NpCl4 (I41/amd) by ML-r2SCAN+U => predicted bandgap 1.70 eV
CsGdW2O8 (P-3m1) by ML-r²SCAN => formation enthalpy -2.71 eV per atom
Ba2NpBiO6 (C2/m) by ML-r2SCAN+U => formation enthalpy -2.84 eV per atom
Li8TaSb7O24 (R3), Li migration by the interstitial mechanism, charge: 1, path: the easiest by ML-HSE06 on a learned potential's paths => E_mig 0.92 eV
amorphous Hf42Ag38Zn20 oxide by ML-r2SCAN+rVV10 (remark: a learned potential made the glass) => energy of formation ΔEf -2.44 eV per atom
Ca2SnAs4Ru (P-1) by ML-r²SCAN (remark: without LO-TO splitting) => top zone-centre optical mode 272 1/cm
ordered Hg0.25Zn0.75Se (Pmn21), nitrogen atom occupying a selenium lattice site (N_Se) by an ML model of the study of a defect (r2SCAN+rVV10, against HSE06's band edges) (remark: further charges may be stable) => defect formation energy (DFE) with EF at the center of the band gap, under defect-favoring growth conditions 3.12 eV
Fe5Ag3 (C2/m), (111) surface by ML-r²SCAN => work function Φ 4.15 eV
In0.6875Ga0.3125As/In0.375Al0.625As0.75P0.25 on GaSb(001) by ML-HSE06 + spin-orbit coupling (remark: this method failed a lab check) => conduction-band offset (In0.375Al0.625As0.75P0.25 minus In0.6875Ga0.3125As) 0.87 eV
BaTbMn2O6 (Cmmm) by ML-r2SCAN+U => formation enthalpy -2.77 eV per atom
BiAlO3 (R3c), interstitial Bi by an ML model of the study of a defect (r2SCAN, against HSE06's band edges) (remark: further charges may be stable) => defect formation energy (DFE) with EF at the center of the band gap, under defect-favoring growth conditions 7.31 eV
Pr2VSbO8 (I-4m2) by ML-r²SCAN (remark: without LO-TO splitting) => top zone-centre optical mode 872 1/cm